Formula  Symmetry  Theory  Speed of sound (longitudinal) [km/s]
Li3ScI6  P21/c  ML-r2SCAN  2.62
Sm3DyHo4  No. 31  ML-r2SCAN  2.95
Mg3Sc4Ir3Pt2  No. 225  ML-r2SCAN  4.57
Th5In2Ge2Se  Immm  ML-r²SCAN+rVV10  3.83
Y2NiAu3  No. 25  ML-r2SCAN  3.39
MnNi9SnAs2O18  No. 166  ML-r²SCAN+U  6.86
Cu6Ga2Al  P-62m  ML-r2SCAN  5.01
LiTlY2S4  No. 156  ML-r2SCAN  4.34
Cu3(BO3)2  No. 82  ML-r²SCAN+U  6.27
Mg4Co2In5  No. 10  ML-r2SCAN  3.90
Cs3Ce2GdGa6Te18  No. 2  ML-r²SCAN+rVV10  2.50
Nd2SiO4(CN2)  No. 31  ML-r2SCAN  5.87